Task: estimate the ML-r2SCAN+rVV10 result for amorphous Si86Mo14 oxide (remark: a learned potential made the glass).
Answer: formation energy per atom -2.87 eV/atom

Q: What does ML-DFT (r2SCAN) give for CoPd₅CuGaS₂ (C222, No. 21)?
A: The compression modulus is 139 GPa.

Task: estimate the ML-r2SCAN+rVV10 result for Pd(111) bonded to Ta-terminated ε-Fe2N-structured Ta₂N(0001) (remark: this method failed a lab check).
Answer: separation work 5.71 J/m2

Task: estimate the ML-PBEsol+U result for Na₂Ti₃Cd₅Si₄O₁₉ (Cc, No. 9).
Answer: ε(0) 17.1

Q: What does ML-DFT (r2SCAN) give for Hf3Mg5ZrNb2Au (Fmm2)?
A: The unscreened plasma frequency is 3.14 eV.

Q: What does ML-DFT (r2SCAN) give for nickel orthoarsenate (Ni₃(AsO₄)₂) (P1̄, No. 2)?
A: The m_e* is 0.44 mₑ.

Task: estimate the ML-r2SCAN+rVV10 result for the (0001) surface of Ga2S3 (P-31m).
Answer: surface energy γ 0.10 J/m2

Q: What does ML-r2SCAN with HSE06 band edges give for interstitial O in ScNbO4 (C2/c) (in the growth that favours it most) (remark: further charges may be stable)?
A: The defect formation enthalpy with the Fermi energy at midgap is 2.71 eV.